Surrogate-model predictions

monoclinic HfO2 (space group P2_1/c), complex formed by the Fe interstitial and an O vacancy / ML-estimated HSE06 (remark: shallow levels aren't counted) / E(5+/4+) - E_VBM: 1.16 eV
3C-SiC, interstitial Nb diffusion, +4 charge state / ML-predicted r²SCAN / migration barrier: 2.67 eV